Q: What does ML-DFT-r2SCAN give for amorphous zinc gallium tungsten oxide (Zn0.56Ga0.25W0.19O1.505) (remark: a learned potential made the glass)?
A: The static dielectric constant is 12.

Task: estimate the ML-DFT-r2SCAN result for amorphous (Si0.6Ti0.32Hf0.08)O2 (remark: a learned potential made the glass).
Answer: static dielectric constant 8

Q: What does ML-DFT-r2SCAN give for amorphous Te-Se-Mo (26 at.% Se and 24 at.% Mo, balance Te) (remark: a learned potential made the glass)?
A: The static dielectric constant is 18.

Q: What does ML-DFT-r2SCAN give for amorphous Al-Sn-O (cation ratio Al:Sn = 79:21) (remark: a learned potential made the glass)?
A: The static dielectric constant is 10.

Q: What does ML-DFT-r2SCAN give for amorphous Ta-Y-O (cation ratio Ta:Y = 94:6) (remark: a learned potential made the glass)?
A: The static dielectric constant is 19.

Q: What does ML-DFT-r2SCAN give for amorphous Se-Zr-B (34 at.% Zr and 4 at.% B, balance Se) (remark: a learned potential made the glass)?
A: The static dielectric constant is 20.

Task: estimate the ML-DFT-r2SCAN result for amorphous S-Se-La (31 at.% Se and 7 at.% La, balance S) (remark: a learned potential made the glass).
Answer: static dielectric constant 7.4

Task: estimate the ML-DFT-r2SCAN result for amorphous gallium tin zinc zirconium oxide (Ga0.43Sn0.24Zn0.2Zr0.13O1.585) (remark: a learned potential made the glass).
Answer: static dielectric constant 14

Task: estimate the ML-DFT-r2SCAN result for amorphous silicon hafnium calcium oxide (Si0.53Hf0.28Ca0.19O1.81) (remark: a learned potential made the glass).
Answer: static dielectric constant 9

Q: What does ML-DFT-r2SCAN give for amorphous Y41Nb32Al22La5 oxide (remark: a learned potential made the glass)?
A: The static dielectric constant is 19.

Q: What does ML-DFT-r2SCAN give for amorphous Hf63Mo32Si5 oxide (remark: a learned potential made the glass)?
A: The static dielectric constant is 16.

Q: What does ML-DFT-r2SCAN give for amorphous Si45Mg31Ni15La9 oxide (remark: a learned potential made the glass)?
A: The static dielectric constant is 9.

Q: What does ML-DFT-r2SCAN give for amorphous S-Si-Se (25 at.% Si and 17 at.% Se, balance S) (remark: a learned potential made the glass)?
A: The static dielectric constant is 4.9.

Q: What does ML-DFT-r2SCAN give for amorphous Se-Zr-Te (26 at.% Zr and 13 at.% Te, balance Se) (remark: a learned potential made the glass)?
A: The static dielectric constant is 20.

Task: estimate the ML-DFT-r2SCAN result for amorphous (Zr0.54Ti0.46)O2 (remark: a learned potential made the glass).
Answer: static dielectric constant 26

Q: What does ML-DFT-r2SCAN give for amorphous In32Mg28Sn27Hf13 oxide (remark: a learned potential made the glass)?
A: The static dielectric constant is 15.

Q: What does ML-DFT-r2SCAN give for amorphous tin strontium germanium oxide (Sn0.53Sr0.31Ge0.16O1.69) (remark: a learned potential made the glass)?
A: The static dielectric constant is 13.

Task: estimate the ML-DFT-r2SCAN result for amorphous Si53Co47 oxynitride with 40% N (remark: a learned potential made the glass).
Answer: static dielectric constant 9

Task: estimate the ML-DFT-r2SCAN result for amorphous silicon indium gallium oxide (Si0.41In0.4Ga0.19O1.705) (remark: a learned potential made the glass).
Answer: static dielectric constant 9

Task: estimate the ML-DFT-r2SCAN result for amorphous aluminum silicon lanthanum oxide (Al0.53Si0.28La0.19O1.64) (remark: a learned potential made the glass).
Answer: static dielectric constant 10

Task: estimate the ML-DFT-r2SCAN result for amorphous zinc boron silicon magnesium oxide (Zn0.53B0.2Si0.18Mg0.09O1.28) (remark: a learned potential made the glass).
Answer: static dielectric constant 9

Q: What does ML-DFT-r2SCAN give for amorphous Se-Ge-As (34 at.% Ge and 25 at.% As, balance Se) (remark: a learned potential made the glass)?
A: The static dielectric constant is 15.

Task: estimate the ML-DFT-r2SCAN result for amorphous B53Hf47 oxynitride with 42% N (remark: a learned potential made the glass).
Answer: static dielectric constant 13

Task: estimate the ML-DFT-r2SCAN result for amorphous silicon hafnium niobium lanthanum oxide (Si0.4Hf0.37Nb0.13La0.1O2.015) (remark: a learned potential made the glass).
Answer: static dielectric constant 12

Task: estimate the ML-DFT-r2SCAN result for amorphous Si58Al39P3 oxide (remark: a learned potential made the glass).
Answer: static dielectric constant 5.0

Q: What does ML-DFT-r2SCAN give for amorphous Te70Ta30 oxide (remark: a learned potential made the glass)?
A: The static dielectric constant is 23.

Q: What does ML-DFT-r2SCAN give for amorphous (Zr0.45Hf0.44Si0.11)O2 (remark: a learned potential made the glass)?
A: The static dielectric constant is 19.

Task: estimate the ML-DFT-r2SCAN result for amorphous boron silicon zirconium oxide (B0.56Si0.28Zr0.16O1.72) (remark: a learned potential made the glass).
Answer: static dielectric constant 5.4

Task: estimate the ML-DFT-r2SCAN result for amorphous Al22.9Te22O8.3N46.8 (remark: a learned potential made the glass).
Answer: static dielectric constant 15

Q: What does ML-DFT-r2SCAN give for amorphous Ta-Mg-O (cation ratio Ta:Mg = 90:10) (remark: a learned potential made the glass)?
A: The static dielectric constant is 18.

Task: estimate the ML-DFT-r2SCAN result for amorphous niobium hafnium tantalum oxide (Nb0.64Hf0.26Ta0.1O2.37) (remark: a learned potential made the glass).
Answer: static dielectric constant 20

Q: What does ML-DFT-r2SCAN give for amorphous Mg-Se-Te (28 at.% Se and 20 at.% Te, balance Mg) (remark: a learned potential made the glass)?
A: The static dielectric constant is 12.